Surrogate-model predictions (not first-principles results).

Q: What does ML-r²SCAN+rVV10 give for amorphous In59Si27W10Ga4 oxide (remark: a learned potential made the glass)?
A: The Young's modulus of elasticity is 86 GPa.

Q: What does ML-r²SCAN give for Fe0.39Co0.24W0.08B0.29 metallic glass (remark: a learned potential made the glass; the modulus is about 15% above a fully relaxed glass's)?
A: The Young's modulus of elasticity is 205 GPa.

Task: estimate the ML-r²SCAN+rVV10 result for a-Pb0.56La0.22Si0.13W0.09O1.42 (remark: a learned potential made the glass).
Answer: Young's modulus of elasticity 39 GPa

Task: estimate the ML-r²SCAN+rVV10 result for a-B0.51Al0.3Si0.19O1.59 (remark: a learned potential made the glass).
Answer: Young's modulus of elasticity 54 GPa